Properties predicted by machine learning for possibly hypothetical materials:

Within ML-r2SCAN+rVV10, Sc2Se2S (Immm) is found to have a mean sound speed of 3.4 km/s. Within ML-r2SCAN meta-GGA, LiCaP (Imm2) is found to have a vibrational free energy (1000 K) of -291 meV/atom. Within ML-HSE06 hybrid DFT, CdSe (cadmium selenide) (F-43m, #216) is found to have a density of 5.5 g/cm³. Within ML-r2SCAN meta-GGA, Pr10Sc2Ga15Ag (P63mc) is found to have a states at the Fermi level of 0.49 per eV per atom.